SrCaMnTe$_{3}$ in Cmcm, No. 63, (1 0 0) slab; ML-r²SCAN; hydrogen adsorption energy calculated with the r²SCAN functional 0.99 eV
Zr$_{3}$Ni$_{7}$Sb$_{2}$ in P$\bar{4}$m2, No. 115, (0 0 1) slab; ML-r²SCAN; hydrogen adsorption energy calculated with the r²SCAN functional -0.36 eV
Zn$_{3}$WN$_{4}$ in Pmn2$_{1}$, No. 31, (1 1 0) slab; ML-r²SCAN; adsorption energy of H$_{2}$O calculated with the r²SCAN functional -0.86 eV
TaIr3Zn2 in P4/mmm, (221) surface; an ML model of the study of adsorption in HSE06+D4 (starting from r2SCAN's structures); HSE06+D4 adsorption energy of hydrogen -1.08 eV